formula, space group, theory, result
CuB2Te4O16, P-1, ML-r2SCAN meta-GGA, elastic constant (C12) 48 GPa
Pd2GaAs, Immm, ML-r2SCAN meta-GGA, interband ε2 (5 eV) 7.57
Mg2LaTaO6, Pc, ML-r2SCAN meta-GGA, electron Frohlich coupling 4.5
"interface of In0.25Al0.75As0.375P0.625 with In0.125Al0.875As0.0625P0.9375, pseudomorphic on GaAs(001)", -, ML-HSE06 with spin–orbit coupling, estimated first layer's gap 2.04 eV